According to ML-r2SCAN, Fe$_3$CoIr$_4$ (space group No. 229) has a μ$_{0M}$ of 0.802 T.